Surrogate-model predictions for possibly hypothetical materials (not calculations).

When the junction between Ba<sub>0.5</sub>Sr<sub>0.5</sub>Hf<sub>0.5</sub>Ti<sub>0.5</sub>O<sub>3</sub> and Y<sub>0.5</sub>Bi<sub>0.5</sub>ScO<sub>3</sub> on AgNbO<sub>3</sub>(001) is calculated with an ML model of a dielectric-dependent hybrid with spin–orbit coupling (remark: this method failed a lab check), the band offset VBM(first layer) − VBM(second layer) is -1.23 eV.
We ran an ML model of a dielectric-dependent hybrid with spin–orbit coupling on the junction between β-(In<sub>0.125</sub>Ga<sub>0.875</sub>)<sub>2</sub>O<sub>3</sub> and β-Al<sub>0.25</sub>In<sub>0.25</sub>Ga<sub>1.5</sub>O<sub>3</sub> on β-Al<sub>1.25</sub>In<sub>0.5</sub>Ga<sub>0.25</sub>O<sub>3</sub>(010) (remark: this method failed a lab check) and found that its band offset VBM(first layer) − VBM(second layer) is -0.05 eV.
When the junction between NaNbO<sub>3</sub> and SrSnO<sub>3</sub> on Sr<sub>0.5</sub>Pb<sub>0.5</sub>SnO<sub>3</sub>(001) is calculated with an ML model of a dielectric-dependent hybrid with spin–orbit coupling (remark: this method failed a lab check), the band offset VBM(first layer) − VBM(second layer) is 0.78 eV.
When the junction between β-(In<sub>0.25</sub>Ga<sub>0.75</sub>)<sub>2</sub>O<sub>3</sub> and β-Ga<sub>2</sub>O<sub>3</sub> on β-In<sub>0.25</sub>Ga<sub>1.75</sub>O<sub>3</sub>(−201) is calculated with an ML model of a dielectric-dependent hybrid with spin–orbit coupling (remark: this method failed a lab check), the band offset VBM(first layer) − VBM(second layer) is 0.20 eV.